Neural-network predictions for possibly hypothetical materials

1. CaHf₂Zr₃N₆ (C2/m), Ca/Zr site exchange, charge: 0: ML-DFT (r2SCAN) formation energy of a close antisite pair 0.07 eV
2. Zr(CO3)2 (C2/c): ML-r2SCAN+rVV10 hole effective mass 3.01 m0
3. NiPd₅In₂ (Cmmm): ML-DFT (r2SCAN) predicted band gap 0.00 eV
4. Fe₄₅Ni₂₃B₂₃Zr₉ glass: ML-DFT (r2SCAN) (remark: a learned potential made the glass) energy of formation ΔE_f -0.09 eV atom⁻¹
5. ordered Ge₀.₅Si₀.₅S₂ (I4̄), manganese-on-germanium substitution: ML-hybrid DFT (HSE06) (remark: further charges may be stable) (1-/0) defect level above the top of the valence band 1.15 eV
6. ordered Sn₀.₅Ge₀.₅As (Pna2₁): ML-DFT (r2SCAN) high-frequency dielectric constant ε_∞ (r2SCAN) 13.5
7. LiRhSnO₄ (Imma): ML-hybrid DFT (HSE06) enthalpy of formation -1.54 eV atom⁻¹
8. (321)-oriented La₄S₇Al₆ surface (Im3̄m): ML-DFT (r2SCAN) γ_surf 0.63 J m⁻²
9. Li18PH15SeO2F (P1): ML-r2SCAN+rVV10 CBM effective mass 1.71 m0
10. LuSI (P3m1): ML-r2SCAN+rVV10 CBM effective mass 0.87 m0
11. GdYO₃ (Pnma), V_Gd migration, ion charge: 3, path: the easiest: ML-r2SCAN on a learned potential's paths activation barrier for hopping 3.23 eV
12. NaLuP₂S₆ (P1̄): ML-hybrid DFT (HSE06) ε_∞ 4.77
13. amorphous Ge₃₄As₄Se₅₉S₃: ML-hybrid DFT (HSE06) (remark: a learned potential made the glass) predicted band gap excluding tail states 2.14 eV
14. MnGe2O6 (P-31m): ML-r2SCAN+rVV10 rigidity modulus 159 GPa
15. amorphous Ge₃₇Sb₁₁Se₅₂: ML-hybrid DFT (HSE06) (remark: a learned potential made the glass) predicted band gap excluding tail states 1.79 eV
16. orthorhombic Ag₃Sn (100)/anosovite-type Ta₃N₅ (001) stack: ML-r2SCAN+rVV10 with HSE06 band edges (remark: this method failed a lab check) electron Schottky barrier 0.59 eV
17. Sr₂TeBr₂ (R3̄m): ML-hybrid DFT (HSE06) predicted band gap 3.62 eV
18. monolayer arsenene on Cr(110): ML-r2SCAN+rVV10 with HSE06 band edges (remark: this method failed a lab check) electron Schottky barrier 0.84 eV
19. Cs₂Mg₆ZrH₄O₇ (P2₁): ML-r2SCAN0 (remark: without LO-TO splitting) highest optical phonon frequency at Γ 1633 cm^-1
20. film of cubic SrS (100) on trigonal Mg₃Nb₆O₁₁ (101̄0): ML-r2SCAN+rVV10 with HSE06 band edges VBO (SrS relative to Mg₃Nb₆O₁₁) -2.00 eV
21. amorphous 86GeO₂-8TiO₂-6SiO₂ (mol%): ML-r2SCAN+rVV10 (remark: a learned potential made the glass) tensile modulus 44.6 GPa
22. Zr₆CoAs₂ (P6̄2m): ML-DFT (r2SCAN) (remark: without LO-TO splitting) highest optical phonon frequency at Γ 238 cm^-1
23. Sr3Tc2O10 (C2/m): ML-DFT (r2SCAN) CBM effective mass 3.1 m0
24. (010)-oriented FeIrSb₆ surface (C2/m): ML-RPBE RPBE adsorption energy of OH 0.11 eV